Approximate values from a learned model for known or invented materials

Calculations on Ti2AlN on β-Ga2O3(100) with ML-r²SCAN with HSE06 band edges (remark: this method failed a lab check) yield an electron barrier of -0.08 eV.

Calculations on Sc5Si3 on Si(001), with segregated H with ML-r²SCAN with HSE06 band edges (remark: this method failed a lab check) yield an electron barrier of 0.15 eV.

With ML-r²SCAN with HSE06 band edges, we obtain for a NbAu2 contact on β-Ga2O3(001) (remark: this method failed a lab check) an electron barrier of 0.15 eV.

With ML-r²SCAN with HSE06 band edges, we obtain for Ru2B3 on GaN(000-1) (remark: this method failed a lab check) an electron barrier of 0.54 eV.

Calculations on a Rh2Sn contact on Cd2SeTe(110) with ML-r²SCAN with HSE06 band edges (remark: this method failed a lab check) yield an electron barrier of 0.00 eV.

With ML-r²SCAN with HSE06 band edges, we obtain for CoGa3 on AlGaN2(10-10) (remark: this method failed a lab check) an electron barrier of 1.85 eV.

Calculations on an yttrium dihydride contact on gallium phosphide (001) with ML-r²SCAN with HSE06 band edges (remark: this method failed a lab check) yield an electron barrier of 0.81 eV.

With ML-r²SCAN with HSE06 band edges, we obtain for a MgAu contact on N-terminated diamond(001) (remark: this method failed a lab check) an electron barrier of 3.37 eV.

Calculations on a V3Ir contact on silicon(001), with P segregated at the interface with ML-r²SCAN with HSE06 band edges (remark: this method failed a lab check) yield an electron barrier of 0.52 eV.

With ML-r²SCAN with HSE06 band edges, we obtain for a zirconium nitride contact on silicon(001) (remark: this method failed a lab check) an electron barrier of 0.49 eV.

Calculations on a ZrZn2 contact on cadmium telluride (110) with ML-r²SCAN with HSE06 band edges (remark: this method failed a lab check) yield an electron barrier of 0.04 eV.

With ML-r²SCAN with HSE06 band edges, we obtain for a hafnium diboride contact on diamond(111) (remark: this method failed a lab check) an electron barrier of 4.35 eV.

Calculations on RhGa on GaN(000-1) with ML-r²SCAN with HSE06 band edges (remark: this method failed a lab check) yield an electron barrier of 1.37 eV.

With ML-r²SCAN with HSE06 band edges, we obtain for a lithium contact on aluminum nitride (000-1) (remark: this method failed a lab check) an electron barrier of 2.39 eV.

Calculations on an Er5Ga3 contact on Ga2AsP(001) with ML-r²SCAN with HSE06 band edges (remark: this method failed a lab check; 4f levels left out) yield an electron barrier of 0.67 eV.

With ML-r²SCAN with HSE06 band edges, we obtain for an IrGa contact on 6H-SiC(000-1) (remark: this method failed a lab check) an electron barrier of 1.11 eV.